Ca4Th2Zr2Al2WO17 (No. 6) was studied in ML-DFT-r2SCAN, where its average volume per atom equals 12.1 A^3/atom.
Pd3Sn2As (No. 36) was studied in ML-DFT-r2SCAN, where its average volume per atom equals 18.8 A^3/atom.